Surrogate-model predictions

ML-r2SCAN+rVV10 predicts that R-3m RbDyO2(0001) on P63/mmc MoTe2(0001) has a work of separation of 0.28 J m⁻².

ML-r2SCAN+rVV10 predicts that YbSi₂(101̄1) (P6/mmm)/Ti₂N(111) (P4₂/mnm) has a work of separation of 2.93 J m⁻².

ML-r2SCAN+rVV10 predicts that ZrSi₂(001) (Cmcm)/ZnSnF₆(011̄2) (R3̄) (remark: this method failed a lab check: work of separation) has a work of separation of 0.9 J m⁻².

ML-r2SCAN+rVV10 gives Ta₂N(101̄0) (P3̄1m)/TbMg(110) (Pm3̄m) a work of separation of 2.82 J m⁻².

ML-r2SCAN+rVV10 gives Fm-3m HfB12(111) on R-3m Bi(0001) a work of separation of 0.94 J m⁻².

ML-r2SCAN+rVV10 predicts that MoO₂(100) (P4₂/mnm)/PtF₄(010) (Fdd2) (remark: this method failed a lab check: work of separation) has a work of separation of 0.78 J m⁻².

ML-r2SCAN+rVV10 predicts that NiSb(101̄0) (P6₃/mmc)/Pd₃Te₂(010) (Cmcm) has a work of separation of 1.47 J m⁻².

ML-r2SCAN+rVV10 gives LiC(101) (Immm)/YOF(011̄2) (R3̄m) a work of separation of 0.66 J m⁻².

ML-r2SCAN+rVV10 predicts that F-43m GaSb(110) on Pbcn MgTe2O5(001) has a work of separation of 0.31 J m⁻².

ML-r2SCAN+rVV10 predicts that FeAl₆(001) (Cmcm)/TiH₂(101) (I4/mmm) has a work of separation of 1.83 J m⁻².

ML-r2SCAN+rVV10 predicts that Sc₃InN(110) (Pm3̄m)/HfO₂(100) (P4₂/nmc) (remark: this method failed a lab check: work of separation) has a work of separation of 2.14 J m⁻².

ML-r2SCAN+rVV10 predicts that Ta₂O₅(100) (C2/c)/RbTmS₂(101̄4) (R3̄m) has a work of separation of 0.7 J m⁻².

ML-r2SCAN+rVV10 gives Sn(101) (I4₁/amd)/TiGe₂(001) (Fddd) a work of separation of 1.55 J m⁻².

ML-r2SCAN+rVV10 gives Cu(001)/TiAl-terminated Ti₃AlN(001) (remark: this method has passed no lab check, and failed one on pairs that react) a work of separation of 3.1 J m⁻².

ML-r2SCAN+rVV10 gives V₂AlC(0001) (P6₃/mmc)/HoTe(100) (Fm3̄m) a work of separation of 2.35 J m⁻².

ML-r2SCAN+rVV10 predicts that BaPd(010) (Cmcm)/La₂O₂Se(011̄1) (P3̄m1) (remark: this method failed a lab check: work of separation) has a work of separation of 0.59 J m⁻².

ML-r2SCAN+rVV10 gives LiPd(101̄0) (P6̄m2)/Ba₂ZnAs₂(010) (Ibam) (remark: this method failed a lab check: work of separation) a work of separation of 1.46 J m⁻².

ML-r2SCAN+rVV10 predicts that Ti₆Ge₅(110) (Ibam)/Ni₃C(011̄2) (R3̄c) has a work of separation of 4.27 J m⁻².

ML-r2SCAN+rVV10 gives YbIn(100) (Pm3̄m)/HfH₂(101) (I4/mmm) a work of separation of 1.89 J m⁻².

ML-r2SCAN+rVV10 predicts that Cmcm YSi(001) on P42/mnm CrO2(101) has a work of separation of 2.95 J m⁻².

ML-r2SCAN+rVV10 predicts that Fm-3m HoAs(100) on P63/mmc Al5C3N(0001) (remark: this method failed a lab check: work of separation) has a work of separation of 0.76 J m⁻².

ML-r2SCAN+rVV10 predicts that Ru₂Si(010) (Pnma)/ScB₂(101̄1) (P6/mmm) has a work of separation of 4.44 J m⁻².

ML-r2SCAN+rVV10 gives Cu₃Au(111)/Nb₂O₅(110) (remark: this method failed a lab check: a work of adhesion's change between two substrates) a work of separation of 0.93 J m⁻².

ML-r2SCAN+rVV10 gives NbO(100) (Pm3̄m)/Ba₂ZnAs₂(010) (Ibam) (remark: this method failed a lab check: work of separation) a work of separation of 1.13 J m⁻².

ML-r2SCAN+rVV10 gives I-42m Cu2CdSnTe4(001) on R3m CsGeI3(11-20) a work of separation of 0.19 J m⁻².

ML-r2SCAN+rVV10 gives Mo₂GaC(101̄2) (P6₃/mmc)/NiF₂(100) (P4₂/mnm) (remark: this method failed a lab check: work of separation) a work of separation of 0.88 J m⁻².

ML-r2SCAN+rVV10 gives LaGa₂(0001) (P6/mmm)/Li₂CeP₂(0001) (P3̄m1) (remark: this method failed a lab check: work of separation) a work of separation of 2.04 J m⁻².

ML-r2SCAN+rVV10 predicts that Li₃PO₄(100) (Pnma)/Li₂O(111) (Fm3̄m) has a work of separation of 0.51 J m⁻².

ML-r2SCAN+rVV10 predicts that Cu₂CdGeTe₄(001) (I4̄2m)/CuI(110) (F4̄3m) has a work of separation of 0.26 J m⁻².

ML-r2SCAN+rVV10 gives Pbam Y4C5(010) on P4/mbm Ta3B2(110) a work of separation of 3.5 J m⁻².

ML-r2SCAN+rVV10 predicts that Zr₃GeO₈(001) (I4̄2m)/BaGeF₆(101̄0) (R3̄m) has a work of separation of 0.57 J m⁻².

ML-r2SCAN+rVV10 gives Cu₃TaSe₄(100) (P4̄3m)/ZnGa₂O₄(100) (Fd3̄m) a work of separation of 1.21 J m⁻².